Estimates, from a fitted model

# ML-estimated heat of formation [eV/atom]; ML-estimated thermal conductivity [W/(m K)]; ML-estimated elastic modulus E [GPa]
La13Co4Pd6Au9, -0.68, 2.88, 61
LiBiSe2, -0.73, 0.81, 52
TeIr2, 0.08, 19.4, 119
Cs2VF7, -3.02, 0.85, 17.2
NaLuF4, -3.97, 3.97, 86
Ca3Fe4, 0.05, 11.9, 64
Cs6Ho7Sn23, -0.50, 10.1, 42.7
Li0.5Rb0.5ZnF3, -2.88, 2.96, 92